Task: estimate the ML-r2SCAN with HSE06 band edges result for the IrSn–CdTe(001) interface (remark: this method failed a lab check).
Answer: Schottky barrier Φn 0.40 eV

Q: What does ML-r2SCAN, quasi-harmonic to first order give for Mg2Pd [Cmcm]?
A: The direction-averaged linear expansion coefficient αL(300 K) computed with the r2SCAN functional is 16.4 ppm/K.

Task: estimate the ML-r2SCAN+rVV10 result for amorphous Sn81Ta11S8 oxide (remark: a learned potential made the glass).
Answer: modulus of elasticity 113 GPa

Task: estimate the ML-r2SCAN+rVV10 result for Cmcm ZrSi2(001) on C2/c LaNbO4(22-1) (remark: this method failed a lab check).
Answer: work per unit area to separate the interface into two free surfaces 1.24 J/m^2

Q: What does ML-r2SCAN+U give for O20P2SiTi3V4 [Cm]?
A: The shear modulus G is 70 GPa.

Q: What does ML-r2SCAN+rVV10 with HSE06 band edges give for cubic LiCl(100) with a δ-TaNi3(001) overlayer (remark: this method failed a lab check)?
A: The Schottky barrier Φn is 3.53 eV.

Q: What does ML-r2SCAN give for the (20-1) surface plane of MgPd2Pt2 [C2/c]?
A: The work function φ is 4.94 eV.

Q: What does ML-HSE06 give for Cd2GeP2S2Zn [C2]?
A: The predicted Eg is 1.96 eV.

Task: estimate the ML-r2SCAN+rVV10 result for Na2Se5Si2 [Cmcm].
Answer: hole effective mass 1.64 m₀

Task: estimate the ML-r2SCAN+U result for Ag2MnO8SrV2 [C2/c] (remark: without LO-TO splitting).
Answer: highest phonon wavenumber at q = 0 (without LO–TO splitting) 878 1/cm

Q: What does ML-r2SCAN+rVV10 give for glassy Ge3As6Sb20Te71 (at.%) (remark: a learned potential made the glass)?
A: The modulus of elasticity is 20.7 GPa.

Task: estimate the ML-r2SCAN with HSE06's shift result for amorphous Ta87Ge7Ba6 oxide (remark: a learned potential made the glass; this method failed a lab check).
Answer: predicted Eg (Tauc) 4.71 eV

Task: estimate the ML-r2SCAN+rVV10 result for H10Li2N2O8P2S2 [C2/c] (remark: without LO-TO splitting).
Answer: highest phonon wavenumber at q = 0 (without LO–TO splitting) 3485 1/cm

Task: estimate the ML-r2SCAN result for Pt3Y4Zr [I4/mcm].
Answer: bulk modulus B 94 GPa

Task: estimate the ML-r2SCAN+rVV10 with HSE06 band edges result for Au(111) in contact with molybdite-structured MoO3(100).
Answer: Schottky barrier Φn 0.41 eV

Task: estimate the ML-r2SCAN+rVV10 result for glassy (Y2O3)0.354(Al2O3)0.22(HfO2)0.425 (remark: a learned potential made the glass).
Answer: mass density ρm 6.00 g/cm^3

Task: estimate the ML-r2SCAN result for the point defect Va_N (q = 0) in N2VZr2 [R-3m] (N-rich growth conditions).
Answer: formation enthalpy 3.56 eV

Q: What does ML-HSE06 give for the point defect K_Ba in BaO24P6Zr4 [R-3] (remark: further charges may be stable)?
A: The acceptor level (0/1-) above Ev is 0.68 eV.

Task: estimate the ML-HSE06 result for P2S6ScTl [Fdd2].
Answer: ε∞ 5.10

Task: estimate the ML-r2SCAN result for Sb3ZnZr5 [P6_3/mcm].
Answer: Drude plasma frequency 2.51 eV

Q: What does ML-r2SCAN+rVV10 with HSE06 band edges give for the point defect Va_S in silicon disulfide [Fdd2] (remark: further charges may be stable)?
A: The acceptor level (0/1-) above Ev is 3.41 eV.

Task: estimate the ML-HSE06 result for Li4TaNbAs2O12 [R3].
Answer: predicted Eg 4.40 eV

Task: estimate the ML-r2SCAN result for the (111) surface of MgAu2In [P2/m].
Answer: surface energy γ 0.67 J/m^2

Q: What does ML-r2SCAN with HSE06 band edges give for the HfSn–β-Ga2O3(100) interface (remark: this method failed a lab check)?
A: The Schottky barrier Φn is 0.10 eV.

Q: What does ML-r2SCAN+rVV10 give for the (11-2) surface plane of CsF3ReW2 [P2_1/m]?
A: The work function φ is 3.14 eV.

Q: What does ML-HSE06 give for Mo2NiO4 [F-43m]?
A: The ε∞ is 6.47.

Q: What does ML-r2SCAN+rVV10 give for trigonal Te(10-10) deposited on rhombohedral SbI3(01-12) (remark: this method failed a lab check)?
A: The work per unit area to separate the interface into two free surfaces is 0.21 J/m^2.

Q: What does ML-r2SCAN give for a dilute Ge solute in face-centered cubic zinc?
A: The E_sol relative to the pure solute element is 0.67 eV.

Q: What does ML-r2SCAN give for the ZrTa/ZrO2 interface (remark: a learned potential made the glass)?
A: The unrelaxed work of separation is 3.98 J/m^2.

Task: estimate the ML model of a dielectric-dependent hybrid+SOC result for the BiGaO3/Sr0.5Pb0.5TiO3 interface on a (001) KSbO3 substrate (remark: this method failed a lab check).
Answer: valence band step from Sr0.5Pb0.5TiO3 to BiGaO3 -0.08 eV

Task: estimate the ML-r2SCAN+rVV10 result for Cs2MnPo2 [Ibam].
Answer: bulk modulus B 15.1 GPa

Task: estimate the ML-r2SCAN result for an amorphous SiO2/HfO2 stack with an oxide layer whose cations are 75% beryllium and 25% terbium (remark: a learned potential made the glass; this method failed a lab check; the HfO2 is largely crystalline).
Answer: threshold voltage shift ΔVth -0.086 V